Estimates for ideal, clean interfaces

Within surrogate r²SCAN+rVV10, the BaAg₅(0001) (P6/mmm)/Pt₃Te₄(0001) (R3̄m) interface is found to have an ideal work of separation (W_sep) of 1.09 J/m². Within surrogate r²SCAN+rVV10, the TaN(101̄1) (P6̄m2)/RbDyO₂(101̄1) (R3̄m) interface (remark: this method failed a lab check: work of separation) is found to have an ideal work of separation (W_sep) of 0.76 J/m². the SiS₂(010) (Ibam)/GaP(100) (F4̄3m) interface was studied in surrogate r²SCAN+rVV10, where its ideal work of separation (W_sep) equals 0.34 J/m². Within surrogate r²SCAN+rVV10, the ZrRh₃(100) (Pm3̄m)/PbZrO₃(100) (Pbam) interface (remark: this method failed a lab check: work of separation) is found to have an ideal work of separation (W_sep) of 1.43 J/m². Pm-3m SrTl(111) on Pm-3m RbAu(110) was studied in surrogate r²SCAN+rVV10 (remark: this method failed a lab check: work of separation), where its ideal work of separation (W_sep) equals 0.84 J/m². Within surrogate r²SCAN+rVV10, a Ca(111) coating on LaGaO₃(120) (remark: this method failed a lab check: a work of adhesion's change between two substrates) is found to have a separation work of 2.08 J/m². Within surrogate r²SCAN+rVV10, the Ru(101̄0) (P6₃/mmc)/LaAsTe(100) (Pnma) interface (remark: this method failed a lab check: work of separation) is found to have an ideal work of separation (W_sep) of 2.41 J/m². the KI(100) (Fm3̄m)/HfO₂(100) (Pca2₁) interface was studied in surrogate r²SCAN+rVV10, where its ideal work of separation (W_sep) equals 0.52 J/m².